ML estimates for real and hypothetical materials (not first-principles results)

Calculations on IrRu₂La (space group R3̄m) with ML-r²SCAN yield a least unscreened plasma energy over polarisations of 2.45 eV.
Calculations on Y6Mg3Sc3Ni8Ir10 (space group Cmmm) with ML-r²SCAN yield a least unscreened plasma energy over polarisations of 2.51 eV.
Calculations on Al₇Zn₂CaSr₂ (space group R3̄m) with ML-r²SCAN yield a least unscreened plasma energy over polarisations of 3.75 eV.
With ML-r²SCAN, we obtain for CuFe₆MnLu₃B₈ (space group Cm) a least unscreened plasma energy over polarisations of 1.63 eV.
Calculations on Pd7BiSb2 (space group P63mc) with ML-r²SCAN yield a least unscreened plasma energy over polarisations of 3.19 eV.
Calculations on Bi₆NiY₄Na₃Sb₂ (space group P2₁/m) with ML-r²SCAN yield a least unscreened plasma energy over polarisations of 0.70 eV.
With ML-r²SCAN, we obtain for Sc₄Ni₃Ca₂ (space group Fmmm) a least unscreened plasma energy over polarisations of 2.10 eV.
Calculations on HfCuAu₂ (space group P4/mmm) with ML-r²SCAN yield a least unscreened plasma energy over polarisations of 5.50 eV.
Calculations on Ca₄V₆Si₂Ir (space group R3m) with ML-r²SCAN yield a least unscreened plasma energy over polarisations of 1.46 eV.
With ML-r²SCAN, we obtain for Ca₂Sc₃Te₃Pd₃₀S₂ (space group P4mm) a least unscreened plasma energy over polarisations of 1.71 eV.
With ML-r²SCAN, we obtain for IrYBN (space group P3̄m1) a least unscreened plasma energy over polarisations of 2.52 eV.
Calculations on Pt₇Ru₅ (space group Cm) with ML-r²SCAN yield a least unscreened plasma energy over polarisations of 4.10 eV.